Estimates for ideal, clean interfaces

Q: What does ML-r²SCAN+rVV10 give for the Rb2S (111)/BaTe3 (101) interface?
A: The interfacial work of separation is 0.3 J/m².

Task: estimate the ML-r²SCAN+rVV10 result for the SrMg (111)/NiCl2 (0001) interface (remark: this method failed a lab check: work of separation).
Answer: interfacial work of separation 0.47 J/m²

Task: estimate the ML-r²SCAN+rVV10 result for the Zr5Si3 (0001)/Pd2B (010) interface.
Answer: interfacial work of separation 3.8 J/m²

Task: estimate the ML-r²SCAN+rVV10 result for the NiAl (110)/LaInO3 (001) interface (remark: this method failed a lab check: a work of adhesion's change between two substrates).
Answer: interfacial work of separation 2.01 J/m²